Machine-learning estimates, not calculations

We ran ML-hybrid DFT (HSE06) on a Mg_Si-B_Si pair in 4H-silicon carbide and found that its E_bind (neutral pair from neutral constituents, positive if bound) is 0.89 eV.
We ran ML-predicted hybrid DFT (HSE06) on a Mn_i-C_P pair in cubic indium phosphide (No. 216) and found that its E_bind ((C_P-Mn_i) (q = +1) formed from C_P (q = -1) + Mn_i (q = +2), positive if bound) is 1.08 eV.
We ran ML-estimated hybrid DFT (HSE06) on a V_O-Lu_Hf pair in polar orthorhombic hafnia (No. 29) (remark: shallow levels aren't counted) and found that its (−/3−) level relative to the valence band maximum is 5.5 eV.
We ran ML-predicted hybrid DFT (HSE06) on a C_O-Ag_Zn pair in wurtzite zinc oxide (No. 186) and found that its E_bind ((Ag_Zn-C_O) (q = 0) formed from Ag_Zn (q = 0) + C_O (q = 0), positive if bound) is 1.11 eV.
When F on O's site next to Mn on Zr's site in monoclinic ZrO2 (P21/c) is calculated with ML-estimated hybrid DFT (HSE06) (remark: shallow levels aren't counted), the (−/2−) level relative to the valence band maximum is 5.11 eV.
We ran surrogate hybrid DFT (HSE06) on Y_i diffusion in diamond-cubic carbon (+3 charge state) and found that its migration barrier is 2.75 eV.
When a Mn_i-Ca_In pair in bixbyite indium(III) oxide (No. 206) is calculated with estimated hybrid DFT (HSE06), the E_bind (neutral pair from neutral constituents, positive if bound) is 2.69 eV.
We ran ML-estimated hybrid DFT (HSE06) on Ga on Si's site next to Zr on Si's site in diamond cubic Si (Fd-3m) (remark: shallow levels aren't counted) and found that its (0/−) level relative to the valence band maximum is 0.44 eV.
When Pt migration by the interstitial mechanism in BN (F-43m) (zinc-blende, charge 0) is calculated with estimated hybrid DFT (HSE06), the migration barrier is 1.46 eV.
We ran ML-hybrid DFT (HSE06) on Al on Ge's site next to Zn on Ge's site in diamond-cubic Ge (Fd-3m) and found that its E_bind ((Al_Ge-Zn_Ge) (q = -3) formed from Al_Ge (q = -1) + Zn_Ge (q = -2), positive if bound) is -0.93 eV.
We ran estimated hybrid DFT (HSE06) on an In_Cd-Br_Te pair in zinc-blende cadmium telluride (No. 216) (remark: shallow levels aren't counted) and found that its (2+/0) level relative to the valence band maximum is 1.34 eV.
When a La_Al-Hf_Al pair in wurtzite aluminum nitride (No. 186) is calculated with ML-estimated hybrid DFT (HSE06), the E_bind ((Hf_Al-La_Al) (q = +1) formed from Hf_Al (q = +1) + La_Al (q = 0), positive if bound) is 0.13 eV.
When a Fe_Al-Ca_Al pair in alpha-aluminum oxide is calculated with ML-hybrid DFT (HSE06), the E_bind ((Ca_Al-Fe_Al) (q = +2) formed from Ca_Al (q = +1) + Fe_Al (q = +1), positive if bound) is 0.47 eV.
When La on Ge's site next to interstitial Cl in alpha-quartz GeO2 (P3121) is calculated with estimated hybrid DFT (HSE06) (remark: shallow levels aren't counted), the (3+/2+) level relative to the valence band maximum is 0.11 eV.
When a Sr_Ga-Cl_N pair in wurtzite gallium nitride is calculated with ML-estimated hybrid DFT (HSE06), the E_bind (neutral pair from neutral constituents, positive if bound) is 3.52 eV.
When a Zn_Zr-Na_Zr pair in zircon-type ZrSiO4 is calculated with estimated hybrid DFT (HSE06) (remark: shallow levels aren't counted), the (2−/3−) level relative to the valence band maximum is 1.74 eV.
We ran estimated hybrid DFT (HSE06) on an interstitial vanadium atom complexed with substitutional Pd on the Si site in zinc-blende SiGe (ordered alloy phase) and found that its E_bind ((Pd_Si-vanadium_i) (q = -1) formed from Pd_Si (q = -1) + vanadium_i (q = 0), positive if bound) is 1.2 eV.
We ran ML-predicted hybrid DFT (HSE06) on a N_i-C_i pair in zinc-blende gallium arsenide and found that its E_bind ((C_i-N_i) (q = +1) formed from C_i (q = 0) + N_i (q = +1), positive if bound) is 2.29 eV.
We ran ML-estimated hybrid DFT (HSE06) on a N_i-Sb_Ga pair in gallium antimonide-I and found that its E_bind ((Sb_Ga-N_i) (q = +1) formed from Sb_Ga (q = +2) + N_i (q = -1), positive if bound) is 0.9 eV.
When a Ga_Sn-Cd_Sn pair in tetragonal rutile tin dioxide is calculated with surrogate hybrid DFT (HSE06) (remark: shallow levels aren't counted), the (−/2−) level relative to the valence band maximum is 1.5 eV.
When a V_Zr-Zn_Hf pair in HZO (No. 7) (ordered alloy phase) is calculated with ML-hybrid DFT (HSE06) (remark: shallow levels aren't counted), the (2−/3−) level's depth below the conduction band minimum is 3.6 eV.
We ran ML-estimated hybrid DFT (HSE06) on a Cr_i-Si_Ga pair in beta-gallium(III) oxide (No. 12) and found that its E_bind ((Si_Ga-Cr_i) (q = +2) formed from Si_Ga (q = +1) + Cr_i (q = +1), positive if bound) is -0.44 eV.
We ran ML-predicted hybrid DFT (HSE06) on an O_i-Ge_Zn pair in zinc-blende ZnS and found that its E_bind (neutral pair from neutral constituents, positive if bound) is 1.86 eV.